| Compound | Space group | Case | Method | Remark | Result |
|---|---|---|---|---|---|
| Cs2MgBeCl6 | P21/c | - | ML-r2SCAN and r2SCAN+rVV10 | - | static permittivity 6.25 |
| tetragonal V3Ge2 | No. 127 | (001) face | ML-r²SCAN | - | work function 4.02 eV |
| Sr0.5Ca0.5TiO3/CaSnO3, strained to KTaO3 (001) | - | - | an ML model of a dielectric-dependent hybrid with spin–orbit coupling | this method failed a lab check | hole barrier from the first layer into the second 1.04 eV |
| Sr3UN4 | Fmm2 | - | ML-r²SCAN | without LO-TO splitting | top optical phonon 648 cm⁻¹ |
| triclinic MgGe4V2O12 | No. 1 | - | ML-r2SCAN+U | - | hole mass 20.8 m_e |
| orthorhombic Gd3NiGe2 | No. 62 | - | ML-r²SCAN | - | plasma frequency 1.61 eV |
| Au4Al3 | Im-3m | - | ML-r²SCAN | - | resistivity at 300 K 12.6 μΩ cm |
| Na(110) on NaTaO3(010) (orthorhombic perovskite structure) | - | - | ML-r2SCAN+rVV10 | this method failed a lab check | work of separation 0.58 J/m² |
| amorphous Ga10Ge6As12Se58S14 | - | - | ML-HSE | a learned potential made the glass | estimated gap without tail states 2.14 eV |
| triclinic FeMo2Te4 | No. 1 | - | ML-r²SCAN | without LO-TO splitting | top optical phonon 280 cm⁻¹ |
| amorphous Si0.95Nb0.05O1.398N0.418 | - | - | ML-r2SCAN+rVV10 | a learned potential made the glass | formation energy -2.43 eV/atom |
| β-Al1.25Ga0.75O3/β-Al0.25In0.25Ga1.5O3, strained to β-Al1.25In0.5Ga0.25O3 (010) | - | - | an ML model of a dielectric-dependent hybrid with spin–orbit coupling | this method failed a lab check | electron barrier from the first layer into the second -1.27 eV |
| crystalline Ta3PtN4 on amorphous Al2O3 with 7 O/nm² between them | - | - | ML-r²SCAN | a learned potential made the glass; this method failed a lab check | effective work function 5.76 eV |
| trigonal Ba3Tb2O5Br2 | No. 143 | - | ML-HSE | - | electronic permittivity 3.53 |
| orthorhombic Cd4OTe3 | No. 31 | Te antisite on the Cd site, optimal growth conditions for forming the defect | ML-r2SCAN with HSE06 band edges | further charges may be stable | formation energy with Fermi level in mid gap 1.80 eV |
| monoclinic MgMnNO | No. 8 | - | ML-r2SCAN+U | - | bulk modulus 146 GPa |